Estimates for ideal, clean interfaces

Formula  Method  Work of separation [J/m²]
Fm-3m Pb(100) on P6/mmm YGa2(0001)  ML-estimated r2SCAN+rVV10  1.9
Fm-3m Ac(111) on Fm-3m LaMg3(111)  ML-estimated r2SCAN+rVV10  1.57